Predictions of a model fitted to DFT for known or invented materials (not first-principles results)

Calculations on CaPdC2 in P41, no. 76 with ML-r²SCAN+rVV10 yield a shear modulus of 45.2 GPa.
With an ML model of the study of a defect (r²SCAN, against HSE06's band edges, with one trapped carrier's self-interaction removed), we obtain for a substitutional Ti impurity at the Nb site (TiNb) in rubidium niobate in P-31c, no. 163 (remark: further charges may be stable) a defect's formation energy in mid-gap, under the growth that favours it of -0.10 eV.
Calculations on an In0.875Al0.125As0.1875P0.8125/GaAs0.5Sb0.5 heterostructure, pseudomorphic on InP(001) with ML-HSE06 + SOC (remark: this method failed a lab check) yield an electron barrier from the first layer into the second of 0.09 eV.
With ML-r²SCAN, we obtain for the Rb4Ca2RuW2F24 (111) surface in Cm, no. 8 (from the bulk band edges) an ionization potential of 6.41 eV.
With ML-r²SCAN, we obtain for Ti3Be on a-Al2O3, interfacial oxygen 2 nm⁻² (remark: a learned potential made the glass) a unrelaxed work of separation of 3.45 J/m².
With an ML model of the study of a defect (r²SCAN, against HSE06's band edges, with one trapped carrier's self-interaction removed), we obtain for a substitutional As impurity at the Se site (AsSe) in La6Zn2O6Te2Se3 in Imm2, no. 44 (remark: further charges may be stable) a defect's formation energy in mid-gap, under the growth that favours it of 0.13 eV.
With an ML model of a dielectric-dependent hybrid + SOC, we obtain for a PbSn0.5Ti0.5O3/NaTa0.5Sb0.5O3 heterostructure, pseudomorphic on Ba0.5Pb0.5TiO3(001) (remark: this method failed a lab check) a hole barrier from the first layer into the second of 1.26 eV.
With ML-HSE, we obtain for a substitutional Mn impurity at the Hf site (MnHf) in Hf2N2Se in P63/mmc, no. 194 (remark: further charges may be stable) a transition level above valence band (0/-1) of 0.13 eV.